ML estimates for real and hypothetical materials (not first-principles results)

| crystal | symmetry | system | theory | remark | result |
|---|---|---|---|---|---|
| RbAl2Sn2 | P63/mmc | - | ML-r2SCAN+rVV10 | - | incompressibility 33.4 GPa |
| amorphous W82Zr18 | - | - | ML-DFT-r2SCAN | a learned potential made the glass | mass density 15.64 g/cc |
| CsCa9Cu2P7 | C2221 | - | ML-DFT-HSE06 | - | heat of formation -1.06 eV atom⁻¹ |
| Ca3Al2Si3O12 garnet | - | Pr_Ca | ML-r2SCAN with HSE06 band edges | further charges may be stable; 4f levels left out | E(0/+) - E_VBM 5.85 eV |
| tin(II) bromide (SnBr2) | Pnma | Br_i diffusion, ion charge: -1, path: the easiest | ML-HSE06 on a learned potential's paths | - | migration barrier 0.11 eV |
| amorphous Al0.46La0.32Ti0.22O1.61 | - | - | ML-r2SCAN+rVV10 | a learned potential made the glass | Young modulus 103 GPa |
| molybdenum scandium nitride MoScN3 | Ibca | (111) slab | ML-DFT-r2SCAN | - | VBM depth below vacuum 5.52 eV |
| intermetallic LaCo2Al9 | P6/mmm | one aluminum and one cobalt atom with their lattice sites swapped, charge: 0 | ML-DFT-r2SCAN | - | energy required to interchange two atoms on nearby lattice sites 3.00 eV |
| Rb2PtSeS | Imm2 | Pt_Se | ML-DFT-HSE06 | further charges may be stable | E(0/+) - E_VBM 0.27 eV |
| MgMoN2(10-10) with a Ru7B3(10-10) overlayer, coincidence cell 4 | - | - | ML-r2SCAN+rVV10 with HSE06 band edges | this method failed a lab check | Schottky barrier height for electrons 1.45 eV |
| Mg2ScSbN4 | Pmn21 | (110) surface, from the bulk band edges | ML-DFT-HSE06 | - | VBM depth below vacuum 5.45 eV |
| Bi(0001)/bixbyite-structured Y2O3(110) | - | - | ML-r2SCAN+rVV10 with HSE06 band edges | - | Schottky barrier height for electrons 3.09 eV |
| body-centered cubic niobium | - | dilute solid solution of copper | ML-DFT-r2SCAN | - | enthalpy of solution from the pure element 0.46 eV |
| ML PdS2/TiN(110) | - | - | ML-r2SCAN+rVV10 | - | energy per unit area to separate the interface into unrelaxed slabs 2.48 J/m² |
| F-terminated diamond(001) with a Ni3Al overlayer | - | - | ML-r2SCAN with HSE06 band edges | this method failed a lab check | Schottky barrier height for electrons 1.41 eV |
| amorphous Si0.6Ca0.18Li0.15La0.07O1.56 | - | - | ML-r2SCAN+rVV10 | a learned potential made the glass | energy of formation -3.08 eV atom⁻¹ |